Estimates for ideal, clean interfaces

At the surrogate r2SCAN+rVV10 level, a rhombohedral Bi2Te2Se(0001)/cubic InAs(110) stack shows an ideal work of separation of 0.22 J/m^2.
According to surrogate r2SCAN+rVV10, Pm-3m YbIn(100) on P42/mnm TaO2(110) has an ideal work of separation of 2.07 J/m^2.
At the surrogate r2SCAN+rVV10 level, a tetragonal TiAl3(112)/orthorhombic ZrSi(001) stack shows an ideal work of separation of 2.88 J/m^2.
According to surrogate r2SCAN+rVV10, a rhombohedral NaTmS2(10-14)/tetragonal BaTiO3(100) stack has an ideal work of separation of 1.74 J/m^2.
At the surrogate r2SCAN+rVV10 level, Pnma Pt2Ge3(100) on R-3m NaYS2(0001) (remark: this method failed a lab check: work of separation) shows an ideal work of separation of 0.91 J/m^2.
At the surrogate r2SCAN+rVV10 level, Fd-3m HfW2(111) on Pm-3m Fe4N(100) shows an ideal work of separation of 5.42 J/m^2.
At the surrogate r2SCAN+rVV10 level, a tetragonal FePt(101)/tetragonal KAgO(110) stack (remark: this method failed a lab check: work of separation) shows an ideal work of separation of 0.63 J/m^2.
At the surrogate r2SCAN+rVV10 level, a cubic ScPd3(100)/trigonal Co2AlSi2(11-20) stack shows an ideal work of separation of 3.31 J/m^2.
At the surrogate r2SCAN+rVV10 level, an orthorhombic CoAsS(010)/monoclinic ZrSe3(001) stack shows an ideal work of separation of 0.28 J/m^2.
According to surrogate r2SCAN+rVV10, a hexagonal ZrB2(11-20)/NaCl-type NdTe(100) stack has an ideal work of separation of 1.9 J/m^2.
At the surrogate r2SCAN+rVV10 level, P-6m2 TaN(10-10) on Pnma LaLuO3(100) (remark: this method failed a lab check: work of separation) shows an ideal work of separation of 1.47 J/m^2.
According to surrogate r2SCAN+rVV10, a tetragonal Hf2Si(001)/tetragonal BaHI(001) stack (remark: this method failed a lab check: work of separation) has an ideal work of separation of 0.74 J/m^2.